Estimated by a model fitted to DFT

| formula | functional | remark | work of separation (WoS) [J m⁻²] |
|---|---|---|---|
| nickel monosilicide (001) (Pnma) on top of thorium silicate (110) (I4$_1$/amd) | ML-predicted r2SCAN+rVV10 | this method failed a lab check: work of separation | 1.91 |
| tungsten diselenide (0001) (P6$_3$/mmc) on top of zinc chromite (111) (Fd$\bar{3}$m) | ML-predicted r2SCAN+rVV10 | - | 0.36 |
| cobalt(10$\bar{1}$1) (P6$_3$/mmc) on top of MgMoN$_2$(10$\bar{1}$2) (P6$_3$/mmc) | ML-predicted r2SCAN+rVV10 | this method failed a lab check: work of separation | 2.75 |
| KSnAs(10$\bar{1}$0) (P6$_3$mc) on top of KHgF$_3$(100) (Pm$\bar{3}$m) | ML-predicted r2SCAN+rVV10 | - | 1.55 |